A fitted model's guesses (not first-principles results)

Calculations on Ni2Mn3Nb(PO4)6 (P1) with ML-r2SCAN+U yield a minimum lattice thermal conductivity of 1.5 W/(m K). With ML-r2SCAN, we obtain for monoclinic Rh2 Sb1 Sc8 (#12) an absorption of a small sphere in water (400 to 700 nm) of 17 μm²/μm³. With ML-r2SCAN+U shifted to the HSE06 gap, we obtain for triclinic Cs3 Hf2 K1 O6 (#2) a birefringence at 589 nm of 0.04. With ML-r2SCAN, we obtain for Ti4AuInN2 (P4/mmm) a reflectance (550 nm) of 53 %. With ML-r2SCAN, we obtain for Zr3TaRh4 (Pmmm) an interband ε2 (2 eV) of 15. Calculations on the orthorhombic Cu1 S3 Sc1 Sr1(011) surface (#63) with ML-r2SCAN yield a filled surface states above valence top of 0.6 eV. With ML-r2SCAN+rVV10, we obtain for Ca2CoB (Pmc21) a largest spin moment within a sphere of 1.0 μB. Calculations on orthorhombic Cl6 In1 Mn1 Na1 Sn1 (#62) with ML-r2SCAN with spin–orbit coupling yield a r2SCAN gap with the coupling of 2.8 eV. With ML-r2SCAN+rVV10 with HSE06 band edges, we obtain for fcc Cu(110)/orthorhombic InGaN$_2$(100) [wurtzite (11-20)] (remark: this method failed a lab check) a hole barrier of 1.4 eV. With ML-r2SCAN, we obtain for tetragonal As1 Si1 Zn5 (#123) a resistivity times mean free path along best axis of 11 ×10⁻¹⁶ Ω m². Calculations on a cubic Ca(100)/orthorhombic NiSi(001) junction, coincidence cell 3 with ML-r2SCAN+rVV10 yield a contact potential of -1.8 eV. With ML-r2SCAN, we obtain for rhombohedral Cd3 Cl8 K2 (#166) a volume of 29 Å³ per atom. With ML-r2SCAN+rVV10 and r2SCAN, we obtain for hexagonal sodium tetrasilicate (Na$_2$Si$_4$O$_9$) (#176) a strongest infrared line of 955 cm-1. Calculations on the B1 MgO(100)/4H SiC(0001)A interface with ML-r2SCAN+rVV10 with HSE06 band edges yield a conduction offset (film less substrate) of 0.3 eV. Calculations on monoclinic As2 Ga3 In1 P2 (#14) (at 300 K) with ML-r2SCAN yield a frequency below which heat is carried (50%) of 47 cm-1. Calculations on trigonal Ca2 Nb1 O36 Sr14 V7 (#165) with ML-r2SCAN+U and HSE06 yield a highest polar longitudinal frequency of 902 cm-1.